Surrogate-model predictions

- TiN(100)/1L phosphorene contact: ML-r2SCAN+rVV10 with HSE06 band edges (remark: this method failed a lab check) Schottky barrier height for electrons 0.11 eV
- Cu₃Au(111)/1L GaSe contact: ML-r2SCAN+rVV10 with HSE06 band edges (remark: this method failed a lab check) Schottky barrier height for electrons 0.77 eV
- monolayer PtSe2 on Nb2CS2: ML-r2SCAN+rVV10 with HSE06 band edges (remark: this method failed a lab check) Schottky barrier height for electrons 1.39 eV
- Ni(111)/1L MoTe₂ contact: ML-r2SCAN+rVV10 with HSE06 band edges (remark: this method failed a lab check) Schottky barrier height for electrons 0.71 eV
- Ir(100)/1L WSSe (Se side down) contact: ML-r2SCAN+rVV10 with HSE06 band edges (remark: this method failed a lab check) Schottky barrier height for electrons 1.12 eV
- IrO₂(110)/1L PdS₂ contact: ML-r2SCAN+rVV10 with HSE06 band edges (remark: this method failed a lab check) Schottky barrier height for electrons 1.14 eV
- Cr(110)/1L PbI₂ contact: ML-r2SCAN+rVV10 with HSE06 band edges (remark: this method failed a lab check) Schottky barrier height for electrons 1.04 eV
- ZrSiS/1L ZrNCl contact: ML-r2SCAN+rVV10 with HSE06 band edges (remark: this method failed a lab check) Schottky barrier height for electrons 0.34 eV
- Al(100)/1L GaS contact: ML-r2SCAN+rVV10 with HSE06 band edges (remark: this method failed a lab check) Schottky barrier height for electrons 0.84 eV
- monolayer phosphorene on Pt3Sn(111): ML-r2SCAN+rVV10 with HSE06 band edges (remark: this method failed a lab check) Schottky barrier height for electrons 0.44 eV
- monolayer WSe2 on NbS2: ML-r2SCAN+rVV10 with HSE06 band edges (remark: this method failed a lab check) Schottky barrier height for electrons 1.92 eV
- W(110)/1L ZrSe₂ contact: ML-r2SCAN+rVV10 with HSE06 band edges (remark: this method failed a lab check) Schottky barrier height for electrons 0.37 eV
- Ta₂Se/1L MoSe₂ contact: ML-r2SCAN+rVV10 with HSE06 band edges (remark: this method failed a lab check) Schottky barrier height for electrons 0.29 eV
- Bi(011̄2)/1L phosphorene contact: ML-r2SCAN+rVV10 with HSE06 band edges (remark: this method failed a lab check) Schottky barrier height for electrons 0.48 eV
- Ru(101̄0)/1L phosphorene contact: ML-r2SCAN+rVV10 with HSE06 band edges (remark: this method failed a lab check) Schottky barrier height for electrons 0.58 eV
- monolayer PtTe2 on ZrTe2: ML-r2SCAN+rVV10 with HSE06 band edges (remark: this method failed a lab check) Schottky barrier height for electrons 0.88 eV
- PdBi₂/1L ZrSe₃ contact: ML-r2SCAN+rVV10 with HSE06 band edges (remark: this method failed a lab check) Schottky barrier height for electrons 0.41 eV
- MoSi₂(110)/1L GaS contact: ML-r2SCAN+rVV10 with HSE06 band edges (remark: this method failed a lab check) Schottky barrier height for electrons 0.54 eV
- monolayer ZrSe2 on CuZn(110): ML-r2SCAN+rVV10 with HSE06 band edges (remark: this method failed a lab check) Schottky barrier height for electrons 0.24 eV
- PdBi₂/1L BiOI contact: ML-r2SCAN+rVV10 with HSE06 band edges (remark: this method failed a lab check) Schottky barrier height for electrons -0.48 eV
- CoSi₂(111)/1L SnO contact: ML-r2SCAN+rVV10 with HSE06 band edges (remark: this method failed a lab check) Schottky barrier height for electrons 1.58 eV
- Tl(0001)/1L GaTe contact: ML-r2SCAN+rVV10 with HSE06 band edges (remark: this method failed a lab check) Schottky barrier height for electrons 0.34 eV
- Rh(100)/1L α-In₂Se₃ (octahedral In down) contact: ML-r2SCAN+rVV10 with HSE06 band edges (remark: this method failed a lab check) Schottky barrier height for electrons -0.05 eV
- ZrN(100)/1L InSe contact: ML-r2SCAN+rVV10 with HSE06 band edges (remark: this method failed a lab check) Schottky barrier height for electrons 0.26 eV
- PdTe₂/1L PtSe₂ contact: ML-r2SCAN+rVV10 with HSE06 band edges (remark: this method failed a lab check) Schottky barrier height for electrons 0.75 eV
- monolayer SnS on Cu(111): ML-r2SCAN+rVV10 with HSE06 band edges (remark: this method failed a lab check) Schottky barrier height for electrons 0.90 eV
- ZrSiS/1L PbI₂ contact: ML-r2SCAN+rVV10 with HSE06 band edges (remark: this method failed a lab check) Schottky barrier height for electrons 0.59 eV
- Rh(111)/1L WSSe (S side down) contact: ML-r2SCAN+rVV10 with HSE06 band edges (remark: this method failed a lab check) Schottky barrier height for electrons 0.80 eV
- As(0001)/1L BiOBr contact: ML-r2SCAN+rVV10 with HSE06 band edges (remark: this method failed a lab check) Schottky barrier height for electrons -0.14 eV
- Pb(110)/1L GaS contact: ML-r2SCAN+rVV10 with HSE06 band edges (remark: this method failed a lab check) Schottky barrier height for electrons 0.42 eV
- TaS₂/1L PtTe₂ contact: ML-r2SCAN+rVV10 with HSE06 band edges (remark: this method failed a lab check) Schottky barrier height for electrons 1.05 eV
- monolayer HfSe2 on Ir(111): ML-r2SCAN+rVV10 with HSE06 band edges (remark: this method failed a lab check) Schottky barrier height for electrons 0.43 eV